Provenance: each value below was estimated by a machine-learned model emulating the named method, and none was calculated or measured. Some random noise has been added.

Here the incremental binding energy (separate cluster and interstitial minus the combined complex, all neutral) for an extra C atom between lattice sites attached to the vacancy-dopant cluster P2V in Si is given by ML-predicted HSE06 as 3.6 eV.
Going by ML-predicted HSE06, the defect-defect binding energy for Na on the Si sublattice adjacent to an interstitial Hf atom in Si (Fd-3m) (remark: all defects neutral) should be 3.1 eV.
Property: interstitial detachment energy (cost of moving the added interstitial far from the cluster, all species neutral); system: the complex formed when Cl at an interstitial site joins the vacancy-dopant cluster In2V in silicon; ML-predicted HSE06 value: 3.43 eV.
Density functional theory with ML-predicted HSE06 puts the pair dissociation energy (energy needed to split the neutral pair into isolated neutral defects) for a complex of one Al atom in place of a host Ge atom and an extra Nb atom between lattice sites at nearest-neighbour separation in SiGe (F-43m) at about 1.3 eV.
If ML-predicted HSE06 is used for a pair of adjacent defects in SiGe, ordered as zinc blende (the real alloy is random) comprising one La atom in place of a host Si atom and Co at a site normally held by Ge, the resulting association energy (energy released on pairing, with all species neutral) is 1.3 eV.
In this work, the stepwise interstitial binding energy for the W_i defect added to the vacancy-dopant cluster Ga3V in Ge (remark: all defects neutral) at the ML-predicted HSE06 level is 3.1 eV.
According to ML-predicted HSE06, the pair dissociation energy (energy needed to split the neutral pair into isolated neutral defects) for Se occupying one Ge site and La substituting for Si in adjacent positions in the SiGe lattice equals about 2.5 eV.
For a monovacancy with one As and two Te substituted in its first shell in Ge (remark: all defects neutral), the total vacancy-dopant binding energy expected from ML-predicted HSE06 is 6.4 eV.
With the ML-predicted HSE06 functional, the neutral-state binding energy for the Sc_i defect and a single As atom replacing Ge on neighbouring sites in SiGe, ordered as zinc blende (the real alloy is random) works out to 0.3 eV.
With the ML-predicted HSE06 functional, the total binding energy (fully separated minus clustered, neutral charge states throughout) for a single AsGa2V defect in Si (Fd-3m) works out to 4.82 eV.
For an interstitial Ni atom next to interstitial N in SiGe (F-43m), we find the ML-predicted HSE06 defect-pair binding energy (all species neutral, positive for attraction) to be 1.8 eV.
ML-predicted HSE06 defect-pair binding energy for a pair of adjacent defects in germanium comprising Sn substituting for Ge and an interstitial Pd atom (remark: all defects neutral): 0.4 eV.
Result for the nearest-neighbour pair of the Mg-on-Ge substitution and the Au_i defect in SiGe, ordered as zinc blende (the real alloy is random), ML-predicted HSE06 level, neutral-pair binding energy (positive when the pair is more stable than its separate neutral parts): 2.89 eV.
